# Output of a DFT surrogate for known or invented materials

Formula; Space group; Case; Functional; Remark; Result
P6_3/mmc Ta4AlC3(0001)/R-3 ZnPtF6(01-12) interface; -; -; ML-r²SCAN+rVV10 with HSE06 band edges; this method failed a lab check; n-SBH 1.26 eV
Nb8InGd7O32; C2; -; ML-r²SCANh; -; E_form -3.33 eV atom⁻¹
EuRb3Sb2O6(10-12); P-3m1; from the bulk band edges; ML-DFT (r2SCAN); -; ionization potential 3.78 eV
Fm-3m Li2Se(111)/R-3m NaHoS2(0001); -; -; ML-r²SCAN+rVV10 with HSE06 band edges; 4f levels left out; valence-band edge of the film above that of the substrate 0.46 eV
junction between SrSnO3 and NaTaxSb1−xO3 (x = 0.5) on BaTiO3(001); -; -; an ML model of a dielectric-dependent hybrid + SOC; this method failed a lab check; conduction-band edge of the second layer above that of the first layer 0.47 eV
wurtzite-stannite HgCu2SiS4; -; Li substituting for Hg; ML-r²SCAN with HSE06 band edges; further charges may be stable; (0/-) thermodynamic transition level above the valence band edge 0.06 eV
Ni3SnGe2WSe2O18; P4_2nm; -; ML-r²SCAN+U; -; estimated band gap 1.32 eV
TiCsBO4; F-43m; K substituting for Cs; ML-r²SCAN with HSE06 band edges; further charges may be stable; (0/-) thermodynamic transition level above the valence band edge 5.18 eV
ordered CdSe0.2S0.8; R3m; Na substituting for Cd, in the growth that favours it most; ML-r²SCAN+rVV10 with HSE06 band edges; further charges may be stable; defect formation energy at mid-gap 0.56 eV
amorphous In–Ge–As–Te (18 at.% In, 14 at.% Ge, 21 at.% As and 47 at.% Te); -; -; ML-r²SCAN+rVV10; a learned potential made the glass; density ρ 5.53 g/cm3
HfLi2TeO6(02-21); R3; -; ML-DFT (r2SCAN); -; surface energy 1.55 J m⁻²
LaMgAg; P-62m; -; ML-DFT (r2SCAN); -; Drude plasma frequency 3.07 eV
junction between LaScO3 and SrHfO3 on NdScO3(001); -; -; an ML model of a dielectric-dependent hybrid + SOC; this method failed a lab check; conduction-band edge of the second layer above that of the first layer -0.38 eV
Cu2K4GeAs; Amm2; -; ML-hybrid DFT (HSE06); -; estimated band gap 1.11 eV
Tl2PdCa(110); Cmcm; -; ML-DFT (r2SCAN); -; E_vac − E_F 3.37 eV
amorphous Si-La-O-N (cation ratio Si:La = 84:16, N/(N+O) = 0.63); -; -; ML-DFT (r2SCAN); a learned potential made the glass; DC dielectric constant 10.5